Surrogate-model predictions

MgO (Fm-3m), vacancy on the O sublattice and the As-on-Mg substitution on neighbouring sites; estimated HSE06; binding energy (positive if they attract) (Fermi level at the conduction band's bottom) 1.6 eV